Crystal & Space group & Case & Method & Remark & (0/-1) acceptor level above the valence band [eV] \\
\hline
Ga$_{4}$HgP$_{4}$Se & R3m & missing Hg atom & ML-r2SCAN+rVV10 with HSE06 band edges & further charges may be stable & 0.11 \\
Sr2CuO2Br & R-3m & N on O's site & ML-r2SCAN with HSE06 band edges & further charges may be stable & 2.37 \\
ZnSiSbAs & Cc & Sb vacancy & ML-r2SCAN+rVV10 with HSE06 band edges & further charges may be stable & 0.32 \\
Ca$_{6}$GeO$_{8}$ & C2/c & Na at the Ca position & ML-DD-RSH-CAM & further charges may be stable & 2.16 \\
Cu$_{2}$GeMnSSe$_{3}$ & P$\bar{4}$m2 & missing Se atom & ML-HSE06 hybrid DFT & further charges may be stable & 1.07 \\
As$_{4}$Ca$_{3}$Cu$_{2}$Zn$_{2}$ & P$\bar{3}$m1 & H interstitial & ML-HSE06 hybrid DFT & further charges may be stable & 0.00 \\
gallium sesquisulfide & P6$_{1}$22 & Fe at the Ga position & ML-r2SCAN with HSE06 band edges & further charges may be stable & 1.42 \\
CdIn$_{4}$P$_{4}$S & C222$_{1}$ & P antisite on the S site & ML-DD-RSH-CAM & further charges may be stable & 0.09 \\
K$_{2}$Li$_{6}$N$_{2}$O & P4/m & missing Li atom & ML-HSE06 hybrid DFT & further charges may be stable & 0.79 \\
Al$_{2}$Ba$_{2}$P$_{4}$Sr & C2/m & K at the Ba position & ML-r2SCAN+rVV10 with HSE06 band edges & further charges may be stable & 0.06 \\
arsenic(III) sulfide & P2$_{1}$/c & Pr at the As position & ML-HSE06 hybrid DFT & further charges may be stable; 4f levels left out & 2.43 \\
aluminium tantalate & P2/c & N at the O position & ML-HSE06 hybrid DFT & further charges may be stable & 2.27 \\
zirconium nickel tin & F$\bar{4}$3m & In at the Sn position & ML-r2SCAN with HSE06 band edges & further charges may be stable & 0.02 \\
GaLa$_{3}$O$_{6}$ & Cmc2$_{1}$ & Mg at the Ga position & ML-HSE06 hybrid DFT & further charges may be stable & 0.82 \\
BaLa2Al2Ge2O11 & Cmm2 & K on Ba's site & ML-DD-RSH-CAM & further charges may be stable & 1.87 \\
ordered RuSe$_{0.25}$S$_{1.75}$ & R3 & As at the Se position & ML-r2SCAN+rVV10 with HSE06 band edges & further charges may be stable & 0.26 \\
ordered Hf$_{0.75}$Ti$_{0.25}$O$_{2}$ & I$\bar{4}$2m & Cr at the Hf position & ML-DD-RSH-CAM & further charges may be stable & 2.12 \\
aluminium carbide & R$\bar{3}$m & Al antisite on the C site & ML-HSE06 hybrid DFT & further charges may be stable & 0.93 \\
Al2TlCdS4 & P1 & Tl vacancy & ML-DD-RSH-CAM & further charges may be stable & 0.55 \\
CaO$_{6}$Sc$_{2}$Ti & R3 & Mg at the Sc position & ML-HSE06 hybrid DFT & further charges may be stable & 0.84 \\
Cu2S & P43212 & N on S's site & ML-r2SCAN with HSE06 band edges & further charges may be stable & 0.15 \\
tin(IV) nitride & P31c & N antisite on the Sn site & ML-r2SCAN with HSE06 band edges & further charges may be stable & 1.83 \\
CN$_{4}$Si$_{2}$ & Aea2 & Zn at the Si position & ML-r2SCAN with HSE06 band edges & further charges may be stable & 1.40 \\
Na4SiO4 & P42/n & Na vacancy & ML-r2SCAN with HSE06 band edges & further charges may be stable & 1.70 \\